Estimated by a model fitted to DFT

formula, symmetry, system, method, result
sapphire (Al2O3), -, pair made of the aluminum vacancy and beryllium replacing aluminum (V_Al–Be_Al), ML-predicted DFT-HSE06, pairing energy for EF at the CBM (energy released on pairing) -1.15 eV
Si-I, -, pair made of a lithium interstitial defect and a substitutional palladium dopant (Li_i–Pd_Si), ML-predicted DFT-HSE06, pairing energy for Pd_Si^- + Li_i^+ + e⁻ -> (Pd_Si–Li_i)^- (energy released on pairing) 0.9 eV
α-quartz SiO2, P3221, C on O's site next to interstitial Cr, ML-estimated DFT-HSE06, pairing energy for C_O^2- + Cr_i^0 -> (C_O–Cr_i)^2- (energy released on pairing) 1.28 eV
2H-WSe2, P63/mmc, N on Se's site next to P on Se's site, ML-predicted DFT-HSE06, pairing energy for N_Se^0 + P_Se^0 + h⁺ -> (N_Se–P_Se)^+ (energy released on pairing) 0.44 eV
wurtzite ZnO, P63mc, pair made of strontium replacing zinc and sodium replacing zinc (Sr_Zn–Na_Zn), ML-estimated DFT-HSE06, pairing energy for neutral defects (energy released on pairing) 0.16 eV
Si2N2O, Cmc21, B on Si's site next to O on N's site, ML-estimated DFT-HSE06, pairing energy for B_Si^- + O_N^+ -> (B_Si–O_N)^0 (energy released on pairing) 2.36 eV
cubic ZnSe, -, pair made of magnesium replacing zinc and gallium replacing selenium (Mg_Zn–Ga_Se), surrogate DFT-HSE06, pairing energy for Ga_Se^- + Mg_Zn^0 -> (Ga_Se–Mg_Zn)^- (energy released on pairing) 0.04 eV
ferroelectric orthorhombic HfO2, -, pair made of sulfur replacing oxygen and lutetium replacing hafnium (S_O–Lu_Hf), ML-estimated DFT-HSE06, pairing energy for Lu_Hf^- + S_O^- -> (Lu_Hf–S_O)^2- (energy released on pairing) 0.03 eV
tetragonal rutile SnO2, -, pair made of a carbon interstitial defect and antimony replacing tin (C_i–Sb_Sn), estimated DFT-HSE06, pairing energy for neutral defects (energy released on pairing) 0.3 eV
bixbyite In2O3, Ia-3, pair made of hafnium replacing indium and chlorine replacing oxygen (Hf_In–Cl_O), ML-DFT-HSE06, pairing energy for neutral defects (energy released on pairing) -0.63 eV
wurtzite GaN, P63mc, pair made of a lithium interstitial defect and sulfur replacing nitrogen (Li_i–S_N), surrogate DFT-HSE06, pairing energy for S_N^+ + Li_i^+ -> (S_N–Li_i)^2+ (energy released on pairing) -0.42 eV
2H-MoS2, P63/mmc, pair made of the molybdenum vacancy and lutetium replacing molybdenum (V_Mo–Lu_Mo), surrogate DFT-HSE06, pairing energy for neutral defects (energy released on pairing) 1.19 eV